Estimates, from a fitted model

# ML-estimated enthalpy of formation from the elements [eV/atom]; ML-estimated shear modulus [GPa]; ML-estimated bulk modulus [GPa]
AgP$_{0.1}$N$_{0.9}$O$_3$: -0.34, 7.3, 29
F$_6$Cs$_2$Ni: -2.3, 7.1, 16
Ba2PbS4: -1.5, 16, 35
Sm2Cd3S2Cl8 (C2/m): -1.8, 15, 36
BrGaO: -1.7, 18, 29
LaN$_3$O$_6$: -1.1, 14, 37
NH4Ga(SeO4)2: -1.0, 17, 31
Gd$_6$Fe$_{23}$: -0.07, 55, 110
YKO2: -3.1, 55, 80
silver metagermanate (Ag$_2$GeO$_3$): -1.0, 18, 79
AsHO$_2$: -1.2, 12, 19
Cd$_{0.5}$Y$_{0.5}$F$_{2.24}$: -3.5, 36, 90
HCoSe2: -0.30, 27, 53
CoI3: -0.26, 8, 14
PBrO: -1.1, 7.8, 11
Hg$_2$Y$_2$O$_2$: -2.1, 42, 90
CdRbI$_3$: -1.1, 7.0, 15
Tm$_3$Al$_{21}$Si$_6$Ni$_8$Pd$_6$: -0.66, 70, 140
CsTe$_3$F$_{13}$: -2.3, 10, 16
Tl$_2$OPb$_3$: -0.33, 12, 34
RuMoLa$_{12}$Cl$_2$O$_{21}$: -3.4, 45, 110
Au$_3$Zr: -0.55, 51, 160
C$_4$N$_5$O$_3$Br$_3$: 0.10, 5.0, 9
Li$_{0.108}$Rb$_{0.012}$CoO$_2$: -1.1, 37, 80